Surrogate-model predictions

{"compound": "Fm-3m Au(100) on I4/mcm Co2B(211)", "method": "ML-predicted r²SCAN+rVV10", "work of separation [J/m²]": 3.25}
{"compound": "CuZn(110)–B-terminated HfB₂(0001) interface", "method": "ML-predicted r²SCAN+rVV10", "remark": "this method has passed no lab check, and failed one on pairs that react", "work of separation [J/m²]": 3.44}
{"compound": "ZrW₂(111) (Fd3̄m) with a Fe(110) (Im3̄m) overlayer", "method": "ML-predicted r²SCAN+rVV10", "work of separation [J/m²]": 5.41}
{"compound": "Y₅Si₃(0001) (P6₃/mcm) with a PdAs₂(111) (Pa3̄) overlayer", "method": "ML-predicted r²SCAN+rVV10", "work of separation [J/m²]": 3.38}